At the ML-r2SCAN level, MnScAuS₃ (space group Cmcm, No. 63) shows an elastic shear modulus of 22 GPa.